Approximate values: calculated results with some random noise added.

Turning to Ti on Si's site next to a vacancy of N in β-Si3N4 (P63/m), the approximate r2SCAN transition level above valence band (-2/-3) amounts to about 5.2 eV.
The table lists the approximate r2SCAN transition level above valence band (+1/0) for Ge on Al's site next to Zn on Al's site in α-Al2O3 (R-3c) as 0.6 eV.
The approximate PBE0 result for the transition level above valence band (-2/-3) of a Sb atom occupying a Ge lattice site complexed with a Ge monovacancy in tetragonal germanium oxide is 2.3 eV.
The approximate HSE06 functional places the transition level above valence band (+1/0) for N on O's site next to Si on Al's site in θ-Al2O3 (C2/m) at 1.55 eV.
Turning to an As substitutional complexed with a C substitutional in diamond-cubic germanium, the approximate r2SCAN transition level above valence band (+1/0) amounts to 0.08 eV.
If you need the transition level above valence band (0/-1) for a N atom occupying an O lattice site complexed with a Ti atom occupying a Ga lattice site in beta-gallia (C2/m) (remark: at or just beyond a band edge in HSE06), approximate HSE06 gives about 4.27 eV.
The approximate HSE06 transition level above valence band (+1/-1) for Zr on Hf's site next to interstitial H in HfO2 (Pca21) is 3.98 eV.
Property: transition level above valence band (-3/-4); system: an Al atom occupying a Zr lattice site complexed with a Ta atom occupying a Hf lattice site in ordered Hf0.5Zr0.5O2 (Pc, alloy with ordered site occupancy) (remark: some electrons of Al_Zr–Ta_Hf(-3) may be the host's own; some electrons of Al_Zr–Ta_Hf(-4) may be the host's own); approximate HSE06 value: 4.92 eV.
Evaluating the transition level above valence band (+1/0) for a vacancy of Zr next to interstitial H in monoclinic ZrO2 (P21/c) (remark: the host may rearrange around v_Zr–H_i(+1); the host may rearrange around v_Zr–H_i(0)) with approximate PBE0 gives about 1.90 eV.
